Machine-learning estimates for possibly hypothetical materials (not first-principles results):

ML-r²SCAN gives Sc3Ir2 [P4/mbm] an imaginary permittivity ε″ at 633 nm of 22.0.

ML-r²SCAN gives trigonal Mg2Ir5Si [No. 156] an imaginary permittivity ε″ at 633 nm of 29.2.

ML-r²SCAN gives hexagonal MgPt2Y [No. 194] an imaginary permittivity ε″ at 633 nm of 15.7.

ML-r²SCAN predicts that tetragonal In2RhIrMn2 [No. 82] has an imaginary permittivity ε″ at 633 nm of 19.1.